Estimates, from a fitted model

For each compound: ML-estimated heat of formation [eV/atom]; ML-estimated thermal conductivity λ [W/(m K)]; ML-estimated melting point T_m [kelvin]; ML-estimated volume per atom [Å³]
Pb2PdClF5 | -1.95, 0.8, 890, 16.91
KNdGd2Cl10 | -2.59, 0.8, 894, 25.8
MoC | -0.19, 130, 2913, 10.25
Co3B2 | -0.27, 20, 1591, 8.62
CuF3 | -1.59, 5.0, 700, 11.37
Ru5Co | 0.03, 56, 2079, 13.22
Ti3In4Se12 | -0.87, 0.9, 1094, 24.8
MnCd6S8 | -0.78, 2.9, 1382, 23.5
ordered In0.6Ga0.4 | -0.03, 56, 366, 23.3
EuS2 | -1.84, 2.5, 1607, 21.6
La12FeS9N7 | -2.09, 1.9, 1836, 21.7
GeSbS2I5 | -0.27, 0.57, 506, 36.5
Be0.05Zn0.95O | -1.85, 18, 1990, 11.81
NBr3 | 0.20, 1.3, 249, 29.6
CrCl4 | -1.09, 1.6, 456, 24.1
Co8Ru | 0.01, 57, 1614, 11.50
Ca2Cl2Se | -2.57, 3.2, 1372, 26.8
In3Ni [Pm-3m] | -0.17, 31, 822, 20.6
CsBeH3 [P21/c, monoclinic] | -0.28, 2.8, 737, 17.66
Rh3Ga | -0.36, 20, 1621, 13.86
Co2O3 | -1.27, 17, 1777, 8.95
Cs2CaSe2 | -1.69, 0.8, 1205, 39.1
H2Co2O3 | -1.19, 4.3, 1165, 8.52
Cs2ZnReBr2Cl6 | -1.45, 0.52, 679, 30.4